# Machine-learning estimates (not calculations)

According to ML-r²SCAN+SOC, dicalcium diarsenate [P41212] has a spin-splitting energy ΔE (CB) of 0.0 meV.